Estimated by a model fitted to DFT

| crystal | method | remark | work of separation [J/m^2] |
|---|---|---|---|
| Ti2N(110) on a V(110) substrate | ML-predicted r2SCAN+rVV10 | - | 3.95 |
| Pnma YCuS2(100) on Pm-3m KMgF3(100) | ML-predicted r2SCAN+rVV10 | - | 0.51 |
| Pmc21 ScAlN2(100) [wurtzite (11-20)] on Pnma LaBO3(011) | ML-predicted r2SCAN+rVV10 | - | 1.65 |
| TmIn3(100) on a PdGa(100) substrate | ML-predicted r2SCAN+rVV10 | - | 2.11 |
| Mo3Ga(100) on a FeRh(100) substrate | ML-predicted r2SCAN+rVV10 | - | 4.75 |
| V3B2(100) on a WC(11-20) substrate | ML-predicted r2SCAN+rVV10 | - | 5.05 |
| P63/mmc Pt2B(10-10) on P-3m1 ZrTe2(0001) | ML-predicted r2SCAN+rVV10 | - | 0.9 |
| Nb3B2(111) on a PdGe(111) substrate | ML-predicted r2SCAN+rVV10 | - | 3.75 |
| Fddd Sc2Se3(001) on Fm-3m CaF2(110) | ML-predicted r2SCAN+rVV10 | - | 0.83 |
| δ-NbN(100) on a Ni3C(10-14) substrate | ML-predicted r2SCAN+rVV10 | - | 3.35 |
| TeO3(01-12) on a BaTe(100) substrate | ML-predicted r2SCAN+rVV10 | - | 2.01 |
| PtSn(10-11) on a RhSi(100) substrate | ML-predicted r2SCAN+rVV10 | - | 2.49 |
| Pnnm CaBr2(100) on P21/c La2Si2O7(100) | ML-predicted r2SCAN+rVV10 | - | 0.7 |
| Ba3SnO(100) on an YGe3(010) substrate | ML-predicted r2SCAN+rVV10 | - | 1.48 |
| Sm(0001) on a Ho2O2Se(0001) substrate | ML-predicted r2SCAN+rVV10 | this method failed a lab check: work of separation | 2.24 |
| Fm-3m Pt(111) on Pm-3m ScAl3(111) | ML-predicted r2SCAN+rVV10 | - | 4.68 |
| MoSi2(001) on an InAs(100) substrate | ML-predicted r2SCAN+rVV10 | this method failed a lab check: work of separation | 1.66 |
| PrOI(001) on a BaMg2Sb2(0001) substrate | ML-predicted r2SCAN+rVV10 | - | 0.21 |
| WC(10-10) on a Tc(10-10) substrate | ML-predicted r2SCAN+rVV10 | - | 5.2 |
| V3Si(100) on a CaO2(001) substrate | ML-predicted r2SCAN+rVV10 | this method failed a lab check: work of separation | 7.96 |
| I4/mmm BaO2(110) on P4/nmm LaOBr(001) | ML-predicted r2SCAN+rVV10 | - | 0.33 |
| AuSn4(001) on a CrB(111) substrate | ML-predicted r2SCAN+rVV10 | - | 1.59 |
| BaMoO4(101) on a cubic LaAlO3(110) substrate | ML-predicted r2SCAN+rVV10 | - | 1.03 |
| P21/c Co2Al9(001) on P63/mmc Dy(0001) | ML-predicted r2SCAN+rVV10 | - | 2.96 |